Surrogate-model predictions

{"formula": "tetragonal Ti2N(110) deposited on hexagonal Sm(0001)", "xc": "surrogate r2SCAN+rVV10", "interfacial work of separation [J/m^2]": 3}
{"formula": "cubic Ir(110) deposited on cubic AgBr(110)", "xc": "surrogate r2SCAN+rVV10", "remark": "this method failed a lab check: work of separation", "interfacial work of separation [J/m^2]": 1.8}
{"formula": "tetragonal Nb3B2(110) deposited on β-DyH2(111)", "xc": "surrogate r2SCAN+rVV10", "interfacial work of separation [J/m^2]": 2.7}
{"formula": "rhombohedral MoB2(10-14) deposited on cubic ZrMo2(100)", "xc": "surrogate r2SCAN+rVV10", "interfacial work of separation [J/m^2]": 4}
{"formula": "cubic BeS(111)A deposited on 3R-CuCrO2(1-102)", "xc": "surrogate r2SCAN+rVV10", "interfacial work of separation [J/m^2]": 0.9}
{"formula": "fcc Cu(111) deposited on orthorhombic NiGe(001)", "xc": "surrogate r2SCAN+rVV10", "interfacial work of separation [J/m^2]": 2.7}
{"formula": "oP10-CrB4(101) deposited on tetragonal Ir3Si(110)", "xc": "surrogate r2SCAN+rVV10", "interfacial work of separation [J/m^2]": 4.9}
{"formula": "Ni(111) coating on O-terminated PdCoO2(0001)", "xc": "surrogate r2SCAN+rVV10", "remark": "this method has passed no lab check, and failed one on pairs that react", "interfacial work of separation [J/m^2]": 3.7}
{"formula": "hexagonal GaN(10-10) deposited on tetragonal MgSiAs2(100)", "xc": "surrogate r2SCAN+rVV10", "interfacial work of separation [J/m^2]": 1.8}
{"formula": "Im-3m K(100) on Cmcm LaRh(001)", "xc": "surrogate r2SCAN+rVV10", "interfacial work of separation [J/m^2]": 0.6}
{"formula": "hexagonal YGa2(0001) deposited on hexagonal Mo2GaC(0001)", "xc": "surrogate r2SCAN+rVV10", "interfacial work of separation [J/m^2]": 3.7}
{"formula": "γ-Sr2GeSe4(010) deposited on half-Heusler NbFeSb(110)", "xc": "surrogate r2SCAN+rVV10", "interfacial work of separation [J/m^2]": 1.4}
{"formula": "tetragonal NbAs(103) deposited on orthorhombic HfSi(001)", "xc": "surrogate r2SCAN+rVV10", "interfacial work of separation [J/m^2]": 2.2}
{"formula": "I4/mcm Ta2Si(101) on I4/mmm K2MgH4(001)", "xc": "surrogate r2SCAN+rVV10", "remark": "this method failed a lab check: work of separation", "interfacial work of separation [J/m^2]": 0.9}
{"formula": "rhombohedral Ti5Al2C3(0001) deposited on hexagonal ZrNi3(0001)", "xc": "surrogate r2SCAN+rVV10", "interfacial work of separation [J/m^2]": 4.5}
{"formula": "Pnma TiSi(110) on P4/nmm Ba2OTe(001)", "xc": "surrogate r2SCAN+rVV10", "remark": "this method failed a lab check: work of separation", "interfacial work of separation [J/m^2]": 0.8}